Surrogate-model predictions

P63/mmc Ti(0001) on Fm-3m Rh2P(111) by surrogate r²SCAN+rVV10 -> work of separation 4.49 J/m²
tetragonal WSi$_2$(001)/hexagonal MoS$_2$(0001) interface by surrogate r²SCAN+rVV10 (remark: this method failed a lab check: work of separation) -> work of separation 0.55 J/m²
Fm-3m LaH2(111) on Fm-3m NiSi2(111) by surrogate r²SCAN+rVV10 -> work of separation 2.65 J/m²
P21/c Co2Al9(101) on P-3m1 SnS2(0001) by surrogate r²SCAN+rVV10 (remark: this method failed a lab check: work of separation) -> work of separation 1.94 J/m²
tetragonal HfSiS(001)/trigonal BaMg$_2$As$_2$(10$\bar{1}$1) interface by surrogate r²SCAN+rVV10 (remark: this method failed a lab check: work of separation) -> work of separation 0.47 J/m²
Fm-3m KF(100) on Fm-3m Rb2TeCl6(100) by surrogate r²SCAN+rVV10 -> work of separation 0.18 J/m²
Ibam Ti6Ge5(011) on I41md NbAs(101) by surrogate r²SCAN+rVV10 -> work of separation 2.86 J/m²
orthorhombic Ru$_2$Si(001)/tetragonal CuGaSe$_2$(110) interface by surrogate r²SCAN+rVV10 (remark: this method failed a lab check: work of separation) -> work of separation 2.3 J/m²
cubic LaP(100)/trigonal CaMg$_2$N$_2$(0001) interface by surrogate r²SCAN+rVV10 -> work of separation 0.89 J/m²
tetragonal YB$_4$(110)/monoclinic CuAl(10$\bar{1}$) interface by surrogate r²SCAN+rVV10 -> work of separation 3.5 J/m²
I4/mmm NbPd3(001) on Pm-3m Mg3NF3(100) by surrogate r²SCAN+rVV10 (remark: this method failed a lab check: work of separation) -> work of separation 1.84 J/m²
rutile IrO$_2$(100)/orthorhombic Pt$_2$Ge$_3$(100) interface by surrogate r²SCAN+rVV10 -> work of separation 2.71 J/m²
cubic NbO(100)/cubic ScPt(111) interface by surrogate r²SCAN+rVV10 -> work of separation 3.1 J/m²
Pm-3m YbIn(110) on Fd-3m NdPt2(110) by surrogate r²SCAN+rVV10 -> work of separation 2.88 J/m²
antifluorite Li$_2$O(111)/rhombohedral Sr$_3$P$_2$O$_8$(0001) interface by surrogate r²SCAN+rVV10 -> work of separation 0.77 J/m²
orthorhombic Zr$_3$AlN(001)/β-YSF(0001) interface by surrogate r²SCAN+rVV10 (remark: this method failed a lab check: work of separation) -> work of separation 1.24 J/m²
hexagonal SrIn$_2$P$_2$(0001)/rutile CoF$_2$(101) interface by surrogate r²SCAN+rVV10 -> work of separation 1.03 J/m²
tetragonal CoPt(001)/trigonal Ti$_2$O(01$\bar{1}$1) interface by surrogate r²SCAN+rVV10 -> work of separation 4.14 J/m²
R-3m Y2C(10-14) on P63/mmc Ti2InN(0001) by surrogate r²SCAN+rVV10 -> work of separation 2.71 J/m²
CuZn(110)/Sn-terminated CaSnO$_3$(010) interface by surrogate r²SCAN+rVV10 (remark: this method failed a lab check: a work of adhesion's change between two substrates) -> work of separation 1.52 J/m²
orthorhombic Ba$_2$ZnBi$_2$(010)/monoclinic ZnSiO$_3$(110) interface by surrogate r²SCAN+rVV10 -> work of separation 0.81 J/m²
Chevrel-phase Mo$_3$Te$_4$(11$\bar{2}$0)/hexagonal MoSe$_2$(0001) interface by surrogate r²SCAN+rVV10 (remark: this method failed a lab check: work of separation) -> work of separation 0.22 J/m²
Pnma TiSi(001) on Pm-3m RuAl(100) by surrogate r²SCAN+rVV10 -> work of separation 5.53 J/m²
cubic RbCl(100)/rock-salt NaI(100) interface by surrogate r²SCAN+rVV10 -> work of separation 0.32 J/m²
Be(0001)/C54-type TiSi$_2$(010) interface by surrogate r²SCAN+rVV10 (remark: this method has passed no lab check, and failed one on pairs that react) -> work of separation 2.55 J/m²
cubic LuPd(110)/tetragonal TaTe$_4$(100) interface by surrogate r²SCAN+rVV10 -> work of separation 1.55 J/m²
orthorhombic BaAg$_2$(011)/tetragonal WB(001) interface by surrogate r²SCAN+rVV10 -> work of separation 1.84 J/m²
hexagonal TaB$_2$(10$\bar{1}$1)/tetragonal CdSnP$_2$(101) interface by surrogate r²SCAN+rVV10 (remark: this method failed a lab check: work of separation) -> work of separation 1.24 J/m²
tetragonal CoPt(100)/cubic V$_3$Sn(110) interface by surrogate r²SCAN+rVV10 -> work of separation 5.69 J/m²
monoclinic TiO(001)/trigonal CaMg$_2$Sb$_2$(0001) interface by surrogate r²SCAN+rVV10 (remark: this method failed a lab check: work of separation) -> work of separation 1.16 J/m²
cubic TaC(100)/ferroelectric orthorhombic HfO$_2$(100) interface by surrogate r²SCAN+rVV10 (remark: this method failed a lab check: work of separation) -> work of separation 1.91 J/m²
Zn(0001)/YB-terminated YB$_2$(11$\bar{2}$1) interface by surrogate r²SCAN+rVV10 (remark: this method has passed no lab check, and failed one on pairs that react) -> work of separation 1.81 J/m²